Machine-learning estimates, not calculations

R-3 Mo3Te4(10-11) on P4/nmm BaHBr(001) by ML-estimated r²SCAN+rVV10 (remark: this method failed a lab check: work of separation) -> work of separation 0.28 J/m²
cubic VH2(111) grown on cubic CaSe(100) by ML-estimated r²SCAN+rVV10 (remark: this method failed a lab check: work of separation) -> work of separation 0.46 J/m²